1. SnSe2 in P-3m1, Nb_{Sn} defect, in the growth limit that most favours this defect: ML-r²SCAN+rVV10 with HSE06 band edges (remark: further charges may be stable) formation energy with the Fermi level at midgap 0.68 eV
2. Li4RuTcO6 in C2, Ru_{Li} defect, in the growth limit that most favours this defect: ML-r²SCAN with HSE06 band edges (remark: further charges may be stable) formation energy with the Fermi level at midgap 2.06 eV
3. Sr2GeO4 in P2_1/c, v_{O} defect, in the growth limit that most favours this defect: ML-r²SCAN with HSE06 band edges (remark: further charges may be stable) formation energy with the Fermi level at midgap 0.46 eV
4. ordered SrSe0.75S0.25 in P-1, S_{i} defect, in the growth limit that most favours this defect: ML-r²SCAN+rVV10 with HSE06 band edges (remark: further charges may be stable) formation energy with the Fermi level at midgap 1.44 eV
5. Y2WO6 in P2_1, Sb_{W} defect, in the growth limit that most favours this defect: ML-r²SCAN with HSE06 band edges (remark: further charges may be stable) formation energy with the Fermi level at midgap 0.20 eV
6. KAs3O5 in C2/m, As_{O} defect, in the growth limit that most favours this defect: ML-r²SCAN with HSE06 band edges (remark: further charges may be stable) formation energy with the Fermi level at midgap 2.60 eV
7. LiGeBO4 in I-4, Mg on Li's site, in the growth that favours it most: ML-r²SCAN with HSE06 band edges (remark: further charges may be stable) formation energy with the Fermi level at midgap 0.26 eV
8. Ca3Zr2O7 in P1, Ca_{Zr} defect, in the growth limit that most favours this defect: ML-r²SCAN with HSE06 band edges (remark: further charges may be stable) formation energy with the Fermi level at midgap 0.14 eV